Task: estimate the ML-r2SCAN+U and HSE06 result for AsKNiO₄ (space group Pna2₁).
Answer: electronic polarisability 9.2 Å³ per formula unit

Task: estimate the ML-r2SCAN and HSE06 result for Lu₂O₇Si₂ (space group Pba2).
Answer: electronic polarisability 12.9 Å³ per formula unit